{"compound": "Tl2MnVF6", "space_group": "Fm-3m", "method": "ML-r2SCAN+U", "spacing between the uppermost valence band and the next one of like spin [eV]": 0.000}
{"compound": "Y4CuGaO", "space_group": "Cmcm", "method": "ML-r2SCAN", "interband imaginary permittivity ε″ at 1.25 eV": 30.8}